Within ML-r2SCAN with HSE06 band edges, F on O's site in BaBe2Si2O7 (Pmn21) (in the growth that favours it most) (remark: further charges may be stable) is found to have a formation energy with the Fermi level at midgap of 0.53 eV.
Pr at the As position (PrAs) in Sr2Al2As3 (C2/m, No. 12) (at the allowed chemical potentials that minimize its formation energy) was studied in ML-r2SCAN with HSE06 band edges (remark: further charges may be stable), where its formation energy with the Fermi level at midgap equals 3.21 eV.
N at the S position (NS) in Cu2ZnSiTeS3 (Cm, No. 8) (at the allowed chemical potentials that minimize its formation energy) was studied in ML-r2SCAN with HSE06 band edges (remark: further charges may be stable), where its formation energy with the Fermi level at midgap equals 2.24 eV.
Within ML-r2SCAN+rVV10 with HSE06 band edges, Se vacancy in ZnSeYAs (Cc) (in the growth that favours it most) (remark: further charges may be stable) is found to have a formation energy with the Fermi level at midgap of 2.42 eV.
A C-on-Cl antisite (CCl) in C14H13ClO4 (P-1, No. 2) (at the allowed chemical potentials that minimize its formation energy) was studied in ML-r2SCAN with HSE06 band edges (remark: further charges may be stable), where its formation energy with the Fermi level at midgap equals 2.47 eV.
Within an ML model of the study of a defect (r2SCAN, against HSE06's band edges), interstitial Ni in ZrSi2O6 (C2/c) (remark: further charges may be stable) is found to have a defect formation energy at mid-gap under the most favorable growth conditions of 1.68 eV.
Within ML-r2SCAN with HSE06 band edges, P at the S position (PS) in Zn5Se4S (R3m, No. 160) (at the allowed chemical potentials that minimize its formation energy) (remark: further charges may be stable) is found to have a formation energy with the Fermi level at midgap of 0.27 eV.
Interstitial H in PbS3O10 (Pbcn) (in the growth that favours it most) was studied in ML-r2SCAN with HSE06 band edges (remark: further charges may be stable), where its formation energy with the Fermi level at midgap equals 1.09 eV.
Ta at the Cu position (Ta_Cu) in Cu3VS4 (P-43m, No. 215) (at the allowed chemical potentials that minimize its formation energy) was studied in ML-r2SCAN with HSE06 band edges (remark: further charges may be stable), where its formation energy with the Fermi level at midgap equals 3.14 eV.
Within ML-r2SCAN with HSE06 band edges, a Ta-on-Sc antisite (TaSc) in scandium tantalate (P21/c, No. 14) (at the allowed chemical potentials that minimize its formation energy) (remark: further charges may be stable) is found to have a formation energy with the Fermi level at midgap of -2.72 eV.
Interstitial H (H_i) in arsenic telluride (C2/m, No. 12) (at the allowed chemical potentials that minimize its formation energy) was studied in ML-r2SCAN+rVV10 with HSE06 band edges (remark: further charges may be stable), where its formation energy with the Fermi level at midgap equals 1.45 eV.
Interstitial Si in Na6In2Sb3As (Pmmm) was studied in an ML model of the study of a defect (r2SCAN, against HSE06's band edges) (remark: further charges may be stable), where its defect formation energy at mid-gap under the most favorable growth conditions equals 1.82 eV.
A Ca-on-Sc antisite (CaSc) in CaHf3ScF17 (Pm, No. 6) (at the allowed chemical potentials that minimize its formation energy) was studied in ML-r2SCAN with HSE06 band edges (remark: further charges may be stable), where its formation energy with the Fermi level at midgap equals -1.04 eV.
Within ML-r2SCAN with HSE06 band edges, Li at the Zn position (LiZn) in zinc gallate (Imma, No. 74) (at the allowed chemical potentials that minimize its formation energy) (remark: further charges may be stable) is found to have a formation energy with the Fermi level at midgap of 0.88 eV.
K at the Ba position (KBa) in Ba2IrNbO6 (P63mc, No. 186) was studied in an ML model of the study of a defect (r2SCAN, against HSE06's band edges, with one trapped carrier's self-interaction removed) (remark: further charges may be stable), where its defect formation energy at mid-gap under the most favorable growth conditions equals -0.90 eV.
A Cu vacancy (VCu) in distrontium cuprate (Pnma, No. 62) (at the allowed chemical potentials that minimize its formation energy) was studied in ML-r2SCAN with HSE06 band edges (remark: further charges may be stable), where its formation energy with the Fermi level at midgap equals 1.03 eV.
A Cd-on-Te antisite (CdTe) in Cd2As2Te (P2221, No. 17) (at the allowed chemical potentials that minimize its formation energy) was studied in ML-r2SCAN with HSE06 band edges (remark: further charges may be stable), where its formation energy with the Fermi level at midgap equals 1.58 eV.
Within an ML model of the study of a defect (r2SCAN, against HSE06's band edges), vanadium at the Rb position in rubidium germanide (I41/acd, No. 142) (remark: further charges may be stable) is found to have a defect formation energy at mid-gap under the most favorable growth conditions of 2.56 eV.
Within ML-r2SCAN with HSE06 band edges, a Ca vacancy (VCa) in Li2CaSnS4 (I-42m, No. 121) (at the allowed chemical potentials that minimize its formation energy) (remark: further charges may be stable) is found to have a formation energy with the Fermi level at midgap of 1.13 eV.
Within ML-r2SCAN with HSE06 band edges, F at the O position (FO) in RbLiO2 (C2/m, No. 12) (at the allowed chemical potentials that minimize its formation energy) (remark: further charges may be stable) is found to have a formation energy with the Fermi level at midgap of 0.73 eV.
Interstitial H (H_i) in orthorhombic silver indium sulfide was studied in an ML model of the study of a defect (r2SCAN, against HSE06's band edges) (remark: further charges may be stable), where its defect formation energy at mid-gap under the most favorable growth conditions equals 0.97 eV.
Si on Al's site in In3AlO6 (R-3) (in the growth that favours it most) was studied in ML-r2SCAN with HSE06 band edges (remark: further charges may be stable), where its formation energy with the Fermi level at midgap equals -0.50 eV.
Within ML-r2SCAN+rVV10 with HSE06 band edges, an Ag-on-In antisite (AgIn) in LuAlIn2Ag4Te8 (P-1, No. 2) (at the allowed chemical potentials that minimize its formation energy) (remark: further charges may be stable) is found to have a formation energy with the Fermi level at midgap of 0.37 eV.
Within ML-r2SCAN with HSE06 band edges, Cu at the Ca position (CuCa) in post-titanite CaGe2O5 (at the allowed chemical potentials that minimize its formation energy) (remark: further charges may be stable) is found to have a formation energy with the Fermi level at midgap of 1.02 eV.
Interstitial Zn (Zn_i) in cadmium selenide (P63mc, No. 186) was studied in an ML model of the study of a defect (r2SCAN, against HSE06's band edges) (remark: further charges may be stable), where its defect formation energy at mid-gap under the most favorable growth conditions equals 0.58 eV.
Within an ML model of the study of a defect (r2SCAN, against HSE06's band edges), interstitial H (H_i) in antifluorite magnesium silicide (remark: further charges may be stable) is found to have a defect formation energy at mid-gap under the most favorable growth conditions of 1.40 eV.
P at the Si position (P_Si) in GaVSiO5 (Pnma, No. 62) was studied in an ML model of the study of a defect (r2SCAN, against HSE06's band edges) (remark: further charges may be stable), where its defect formation energy at mid-gap under the most favorable growth conditions equals 0.19 eV.
Si at the Te position (SiTe) in CdBe4Te5 (I-4m2, No. 119) was studied in an ML model of the study of a defect (r2SCAN+rVV10, against HSE06's band edges) (remark: further charges may be stable), where its defect formation energy at mid-gap under the most favorable growth conditions equals 1.41 eV.
Within ML-r2SCAN with HSE06 band edges, niobium at the plutonium position in PuOS (P213) (in the growth limit that most favours this defect) (remark: further charges may be stable) is found to have a formation energy with the Fermi level at midgap of 1.28 eV.
As at the S position (AsS) in SiSeS (P21/c, No. 14) (at the allowed chemical potentials that minimize its formation energy) was studied in ML-r2SCAN+rVV10 with HSE06 band edges (remark: further charges may be stable), where its formation energy with the Fermi level at midgap equals 0.99 eV.
Within ML-r2SCAN with HSE06 band edges, Nd on Ca's site in Ca3Ti10O24 (P21/c) (in the growth that favours it most) (remark: further charges may be stable) is found to have a formation energy with the Fermi level at midgap of -1.13 eV.